Estimates from a network trained on simulations for real and hypothetical materials

Q: What does ML-r2SCAN+rVV10 give for Ag(001) on Nb2C(01−12) (anti-CdI2 structure) (remark: this method failed a lab check)?
A: The ideal work of separation is 2.5 J/m².

Q: What does ML-r2SCAN+rVV10 give for the Cu(111)/Ta-terminated aluminium diboride-type TaB2(0001) interface (remark: this method failed a lab check)?
A: The ideal work of separation is 4.4 J/m².

Q: What does ML-r2SCAN+rVV10 give for the Rh(111)/rock salt-type ScN(001) interface (remark: this method failed a lab check)?
A: The ideal work of separation is 2.3 J/m².

Q: What does ML-r2SCAN+rVV10 give for the Pb(111)/FeB-type HfSi(210) interface (remark: this method failed a lab check)?
A: The ideal work of separation is 1.3 J/m².

Q: What does ML-r2SCAN+rVV10 give for Ta(110) on BaF2(111) (fluorite structure) (remark: this method failed a lab check)?
A: The ideal work of separation is 0.7 J/m².

Task: estimate the ML-r2SCAN+rVV10 result for the Nb(110)/lithium niobate-type LiNbO3(11−20) interface (remark: this method failed a lab check).
Answer: ideal work of separation 2.5 J/m²

Q: What does ML-r2SCAN+rVV10 give for the Re(0001)/ilmenite-type ZnTiO3(10−14) interface (remark: this method failed a lab check)?
A: The ideal work of separation is 1.7 J/m².

Task: estimate the ML-r2SCAN+rVV10 result for Y(0001) on BaF2(110) (fluorite structure) (remark: this method failed a lab check).
Answer: ideal work of separation 0.8 J/m²